Calculated results with some random noise added

Calculations on the interstitial Si atom [+4] in HfO2 (polar orthorhombic) with approximate r2SCAN yield a long-range migration barrier (along [0 0 1]) of 1.65 eV.
Calculations on Na replacing a Mg atom paired with the O vacancy in rock-salt MgO with approximate HSE06 yield a fixed-charge binding energy (q = 0) of 1.36 eV.
Calculations on Re on Mo's site next to a vacancy of S in bulk 2H-MoS2 with approximate HSE06 (remark: the donor level of Re_Mo is probably too deep) yield a pair binding energy for a Fermi level at mid-gap of 0.57 eV.
With approximate HSE06, we obtain for N at an O site beside N at an O site in HfZrO4 in Pc (an ordered alloy) (remark: N_O–N_O(+4) may not be converged; the host may rearrange around N_O(+7); N_O(+7) may not be converged) a binding energy evaluated at the host's own trapped hole's level of -3.53 eV.